Rough figures, taken from calculations and perturbed at random

InGaZnO4 [P2/m], complex of gallium on the zinc site and an indium vacancy, alloy with ordered site occupancy
functional: approximate HSE06
remark: the host may rearrange around Ga_Zn–v_In(+1); Ga_Zn–v_In can rearrange into a lower defect; the host may rearrange around v_In(0)
pairing energy (Ga_Zn• + V_In× -> (Ga_Zn–V_In)•, positive = bound): -0.08 eV

hexagonal La2O3, complex of germanium replacing lanthanum and a lanthanum vacancy
functional: approximate HSE06
remark: some electrons of Ge_La–v_La(-6) may be the host's own; Ge_La–v_La(-6) may not be converged; Ge_La–v_La can rearrange into a lower defect; the host may rearrange around Ge_La–v_La(-6)
pairing energy (EF at the CBM, positive = bound): -0.41 eV

alpha-Al2O3, complex of hafnium replacing aluminum and an oxygen vacancy
functional: approximate HSE06
triple acceptor level (2−/3−) above Ev: 8.06 eV

zincblende GaAs [F-43m], complex of beryllium replacing gallium and a gallium vacancy
functional: approximate HSE06
remark: Be_Ga–v_Ga(0) can rearrange into a lower defect; the host may rearrange around Be_Ga–v_Ga(0); Be_Ga–v_Ga can rearrange into a lower defect; v_Ga can rearrange into a lower defect
pairing energy (neutral defects, positive = bound): 0.06 eV

zinc-blende ZnSe [F-43m], Al on Zn's site next to In on Zn's site
functional: approximate HSE06
pairing energy (neutral defects, positive = bound): 0.04 eV

HfSiO4 [I41/amd], complex of phosphorus replacing silicon and silicon on the hafnium site
functional: approximate HSE06
remark: P_Si–Si_Hf(-4) may not be converged; the host may rearrange around P_Si–Si_Hf(-4)
transition level (−/4−) below Ec: 1.42 eV

wurtzite AlN, complex of boron replacing aluminum and germanium replacing aluminum
functional: approximate HSE06
transition level (+/−) below Ec: 1.31 eV

4H-SiC, complex of aluminum replacing silicon and a silicon vacancy
functional: approximate HSE06
remark: Al_Si–v_Si can rearrange into a lower defect
triple acceptor level (2−/3−) above Ev: 2.64 eV